Estimates for ideal, clean interfaces

At the estimated r²SCAN+rVV10 level, fcc Al(111) grown on rhombohedral Bi$_2$Te$_3$(0001) (remark: this method failed a lab check: work of separation) shows a work of separation of 0.49 J/m².
At the estimated r²SCAN+rVV10 level, tetragonal Nb$_3$B$_2$(111) grown on orthorhombic PtGe(101) shows a work of separation of 3.81 J/m².